Ni5Ga3 on AlN (10-10) | ML-r2SCAN with HSE06 band edges (remark: this method failed a lab check) | electron barrier 2.87 eV
TiRh3 on AlGaAs2 (001) | ML-r2SCAN with HSE06 band edges (remark: this method failed a lab check) | electron barrier 0.88 eV
Ta3Sn on GaN (10-10) | ML-r2SCAN with HSE06 band edges (remark: this method failed a lab check) | electron barrier 0.82 eV
RhBi on ZnO (000-1) | ML-r2SCAN with HSE06 band edges (remark: this method failed a lab check) | electron barrier 0.88 eV
NbH2 on H-terminated diamond(111) | ML-r2SCAN with HSE06 band edges (remark: this method failed a lab check) | electron barrier 4.83 eV
V2AlC on N-terminated diamond (001) | ML-r2SCAN with HSE06 band edges (remark: this method failed a lab check) | electron barrier 3.40 eV
Nb5Si3 on AlSb (001) | ML-r2SCAN with HSE06 band edges (remark: this method failed a lab check) | electron barrier 1.00 eV
Pd3B on AlN (000-1) | ML-r2SCAN with HSE06 band edges (remark: this method failed a lab check) | electron barrier 2.54 eV
Hf5Ge3 on ZnS(001) | ML-r2SCAN with HSE06 band edges (remark: this method failed a lab check) | electron barrier 0.98 eV
Lu5Si3 on GaSb(001) | ML-r2SCAN with HSE06 band edges (remark: this method failed a lab check) | electron barrier 0.20 eV
YIn3 on GaP(001) | ML-r2SCAN with HSE06 band edges (remark: this method failed a lab check) | electron barrier 0.85 eV
Sr5Ge3 on AlN (0001) | ML-r2SCAN with HSE06 band edges (remark: this method failed a lab check) | electron barrier 1.87 eV
ScAg on diamond (001) | ML-r2SCAN with HSE06 band edges (remark: this method failed a lab check) | electron barrier 4.19 eV
LaPd5 on Si (111) | ML-r2SCAN with HSE06 band edges (remark: this method failed a lab check) | electron barrier 0.61 eV
TaAl3 on Si (111), with segregated Ir | ML-r2SCAN with HSE06 band edges (remark: this method failed a lab check) | electron barrier 0.60 eV
LaSn on AlN (10-10) | ML-r2SCAN with HSE06 band edges (remark: this method failed a lab check) | electron barrier 2.45 eV